| Compound | Symmetry | Case | Functional | Remark | Result |
|---|---|---|---|---|---|
| FeO₆Ta₃Zn₄ | P2₁/c, monoclinic | - | ML-r2SCAN | - | mean atomic volume 12 Å³ per atom |
| Cr4NAs3 | Cmmm | - | ML-r2SCAN | - | ħω of the lowest plasmon 19 eV |
| HfCr4 | C2/m | - | ML-r2SCAN | - | predicted band-gap energy (incl. SOC) 0.0 eV |
| AuGa₃Sc₂ | Fmmm, orthorhombic | - | ML-r2SCAN | - | 400–700 nm absorption cross section per volume of a sphere in water in the small-particle limit 14 μm²/μm³ |
| Hf₆Ir₅Nb | Immm, orthorhombic | - | ML-r2SCAN | - | Fermi-level density of states 0.47 per eV per atom |
| Ca₅Pd₂ | C2/c, monoclinic | - | ML-r2SCAN | - | interband ε2 at 1.5 eV 14 |
| AuLa₆MnRh₂ | R3, rhombohedral | - | ML-r2SCAN | - | 700–1350 nm absorption cross section per volume of a sphere in water in the small-particle limit 5.4 μm²/μm³ |
| As₄Pd₆Y | P6̄m2, hexagonal | - | ML-r2SCAN | - | 633 nm reflectance 50 % |
| SnS (tin monosulfide) | P6₃mc, hexagonal | (112̄0) facet | ML-r2SCAN | - | predicted Eg(surface) 0.6 eV |
| LaPd₅/β-Ga₂O₃(010) stack | - | - | ML-r²SCAN with HSE06 band edges | this method failed a lab check | p-type Schottky barrier 3.7 eV |
| CoLa₄Ta | F4̄3m, cubic | - | ML-r2SCAN | - | degree of transport spin polarisation -1 % |
| La2CrO5 | Pnma | at 300 K | ML-r²SCAN+U | - | κ_lat 2.5 W/(m·K) |
| Cl₈Ga₂Hf | C2/m, monoclinic | - | ML-r²SCAN+rVV10 shifted to the HSE06 gap | - | static index of refraction (electronic only) 1.9 |
| iron-gallium-phosphorus metallic glass (72 at.% Fe, 3 at.% Ga and 25 at.% P) | - | - | ML-r2SCAN | a learned potential made the glass | average nearest-neighbor bond length 2.55 Å |
| amorphous In47Ga25Zn19Si9 oxide | - | - | ML-r²SCAN+rVV10 | a learned potential made the glass | average nearest-neighbor bond length 2.03 Å |
| RhTe₁₀Ti₄ | C2/m, monoclinic | - | ML-r²SCAN+rVV10 | - | E_coh per atom 4.1 eV per atom |